Estimates only: a machine-learned model predicted what each named method would give, and no value below is a calculation or measurement. Some random noise has been added.

For Si containing an interstitial N atom attached to a vacancy with one N on neighbouring lattice sites, ML-predicted HSE06 gives the sequential binding energy (energy with which the preformed neutral cluster holds one further neutral interstitial) as 4.8 eV.
This section concerns Sr substituting for Si adjacent to the Ti interstitial in silicon, whose complex binding energy (sum of the two neutral formation energies minus that of the neutral pair) in ML-predicted HSE06 is 2.4 eV.
The ML-predicted HSE06 result for the pairing energy (isolated neutral defects minus neutral pair, positive if bound) of one Ta atom in an interstitial position next to the Ag-on-Si substitution in SiGe (F-43m) is about 1.75 eV.
For an interstitial Ta atom bound to the vacancy-dopant cluster BV in germanium, ML-predicted HSE06 gives the capture energy (drop in energy on adding one neutral interstitial to the neutral cluster) as about 4.2 eV.
The ML-predicted HSE06 number for the capture energy (drop in energy on adding one neutral interstitial to the neutral cluster) of a vacant site bordered by one P in substitutional positions in Ge with interstitial Cr attached is about 3.7 eV.
What does ML-predicted HSE06 give for the trap binding energy (last interstitial only, all species neutral, positive if trapped) of the defect in Ge made by adding the Mn interstitial to a complex of one vacancy and four Zn on adjoining lattice sites? about 2.0 eV.
For reference, the ML-predicted HSE06 defect binding energy (pair and separate parts all uncharged, positive means bound) for Li at an interstitial site next to the Ag_Si substitutional defect in silicon is 1.2 eV.
With exchange and correlation described by ML-predicted HSE06, the total cluster binding energy for the As2Ge2V cluster in silicon (remark: all defects neutral) is 4.53 eV.
Our ML-predicted HSE06 estimate of the pair stabilization energy (energy saved by combining two neutral defects into a neutral complex) for an extra Sc atom between lattice sites paired with F at a site normally held by Si at nearest-neighbour distance in SiGe, ordered as zinc blende (the real alloy is random) is 2.92 eV.
